Estimates, from a fitted model

ML-estimated enthalpy of formation [eV/atom]:
AgN2Rh | 0.29
Fe2Ge3O9 | -1.84
NbPt1.64Cu0.36 | -0.56
Ca2GeO12P3V | -2.74
Ta3Cl7 | -1.40
Ag8Se6Si | -0.23
EuF4Li | -3.86
InH4S2NO8 | -1.26
AgO2Sb (No. 14) | -0.99
Mo2Na2O7 | -2.10
ordered Rb0.5Na0.5 (No. 227) | 0.03
CF4Sc2Zn | -2.92
ZrI0.7N0.3O0.43 | -1.95
Ca4Mg3 | -0.11
BrCeO | -3.29
Cl13EuHLi4Pd2 | -1.55
Pb2Se0.75S1.25 | -0.50
CoCu | 0.07
Ge8Si | -0.04
Ge7MoRu6 | -0.30
Cu2O4Ti | -1.87
Cl21Ge8 | -0.97